Wherever a method is named below, the value is a machine-learned estimate of what it would give, not a calculation or measurement. Some random noise has been added.

In surrogate r²SCAN, the segregation energy (energy change on moving the dopant from inside the semiconductor to its most stable interface site) associated with the Se_Si substitutional defect at the interface of Er on Si(110) (remark: an idealized interface) is -2.3 eV.
We consider a single Sc interstitial at an interface site in the a-Hf$_{0.6}$Mg$_{0.4}$O$_{1.6}$/Si(001) stack (remark: an idealized interface; a learned potential made the glass), for which the surrogate r²SCAN dopant segregation energy (best interface site relative to the semiconductor interior, negative if the interface is preferred) is -4.7 eV.
In the case of an interstitial S atom placed at the VH$_{2}$-on-Si(001) interface (remark: an idealized interface), the interfacial segregation energy from surrogate r²SCAN is -2.79 eV.
The association energy (positive if bound) for neutral pair from neutral constituents for the complex formed by Al at an interstitial site and vanadium at an interstitial site in Ge (germanium), according to surrogate HSE06, is 1.30 eV.
The surrogate r²SCAN functional places the interface segregation energy for a single Sb atom replacing Ge at an interface site in the Li (bcc)/Ge(111) stack (remark: an idealized interface) at -1.7 eV.
Here the relaxed work of adhesion for Ta(110)/BaO(110) (rock salt type) with 1.0e15 H atoms per square centimetre between film and substrate (remark: not checked against measurements) is given by surrogate r²SCAN as 0.7 J/m2.
Evaluating the work of adhesion (energy per area to part the interface into relaxed surfaces, leaving the impurity where the energy is lower) for TiN(001) on HfO$_{2}$(101) (tetragonal zirconia structure) with 11.1 atoms/nm² of C between them (remark: this method failed a lab check: a work of adhesion's change between two substrates) with surrogate r²SCAN+rVV10 gives 0.8 J/m2.
